Q: What does ML-DFT-r2SCAN give for Cs₃In₃SnS₈ (space group P1)?
A: The shear modulus is 7.2 GPa.

Task: estimate the ML-DFT-r2SCAN result for CaLa₂Cu₂MgSb₄ (space group I4̄2d).
Answer: shear modulus 36.0 GPa

Q: What does ML-r²SCAN+U give for Gd₂MgMnO₆ (space group P2₁/c)?
A: The shear modulus is 95 GPa.

Q: What does ML-DFT-r2SCAN give for UGaS (space group Fd3̄m)?
A: The shear modulus is 43.2 GPa.

Task: estimate the ML-DFT-r2SCAN result for Zr2BeZnIr2 (space group R3m).
Answer: shear modulus 55 GPa

Task: estimate the ML-DFT-r2SCAN result for CaLaON (space group R3m).
Answer: shear modulus 52 GPa

Q: What does ML-DFT-r2SCAN give for Hf₂TaRh₃ (space group R3̄m)?
A: The shear modulus is 86 GPa.

Q: What does ML-DFT-r2SCAN give for Ca2YbFe3 (space group R-3m)?
A: The shear modulus is 23.3 GPa.

Task: estimate the ML-DFT-r2SCAN result for ScBi₇Mo₂₁Pt₃ (space group Ima2).
Answer: shear modulus 58 GPa

Task: estimate the ML-DFT-r2SCAN result for La11Te6Si4 (space group I4/mmm).
Answer: shear modulus 31.5 GPa

Q: What does ML-DFT-r2SCAN give for ORhZr₄ (space group Cmmm)?
A: The shear modulus is 69 GPa.

Task: estimate the ML-DFT-r2SCAN result for Cs4LaSb3SeS10 (space group R-3m).
Answer: shear modulus 9.6 GPa

Task: estimate the ML-DFT-r2SCAN result for Ta₃Ge (space group Pm3̄n).
Answer: shear modulus 58 GPa

Task: estimate the ML-DFT-r2SCAN result for MgY3Ru2 (space group P4/mmm).
Answer: shear modulus 35.5 GPa

Q: What does ML-r²SCAN+rVV10 give for Ca₂TiS₄ (space group Pbam)?
A: The shear modulus is 36.1 GPa.

Q: What does ML-r²SCAN+U give for CoNbO₄ (space group R32)?
A: The shear modulus is 107 GPa.

Q: What does ML-r²SCAN+rVV10 give for Zr₃SiO₈ (space group R3̄)?
A: The shear modulus is 93 GPa.

Task: estimate the ML-DFT-r2SCAN result for Zr₄ZnAl₃ (space group P6₃/mmc).
Answer: shear modulus 59 GPa

Q: What does ML-DFT-r2SCAN give for Pt₄Au (space group I4/m)?
A: The shear modulus is 45.5 GPa.

Q: What does ML-DFT-PBEsol give for Ti5H4S2 (space group I4/mmm)?
A: The shear modulus is 62 GPa.

Task: estimate the ML-DFT-r2SCAN result for NbV₆W₂ (space group P3̄m1).
Answer: shear modulus 54 GPa

Task: estimate the ML-DFT-PBEsol result for Zr3Sc3Sn2Ge2 (space group R3).
Answer: shear modulus 52 GPa

Task: estimate the ML-DFT-r2SCAN result for Co₅Au₂Al₆ (space group I4/mmm).
Answer: shear modulus 82 GPa

Q: What does ML-DFT-PBEsol give for La₃AlGaFe₇ (space group P4₂/mnm)?
A: The shear modulus is 31.2 GPa.

Task: estimate the ML-r²SCAN+rVV10 result for bismuth monochloride (space group P3̄m1).
Answer: shear modulus 9.2 GPa

Task: estimate the ML-DFT-r2SCAN result for SbZrTaO₆ (space group P3̄1c).
Answer: shear modulus 63 GPa

Task: estimate the ML-r²SCAN+rVV10 result for In₂GeI₈ (space group C2/m).
Answer: shear modulus 5.3 GPa

Task: estimate the ML-DFT-r2SCAN result for Ti₅O₃N₄ (space group C2/m).
Answer: shear modulus 124 GPa

Q: What does ML-r²SCAN+rVV10 give for Sr₇Yb₃O₂ (space group I4/mmm)?
A: The shear modulus is 16.0 GPa.

Q: What does ML-DFT-r2SCAN give for Ni₄Bi₆Te₁₁O₅ (space group P1̄)?
A: The shear modulus is 17.0 GPa.

Q: What does ML-DFT-r2SCAN give for Ca₂Pd₄MgSn₃ (space group P4̄m2)?
A: The shear modulus is 15.4 GPa.

Q: What does ML-DFT-r2SCAN give for Ti₂CoNiSb₂ (space group I4̄2d)?
A: The shear modulus is 72 GPa.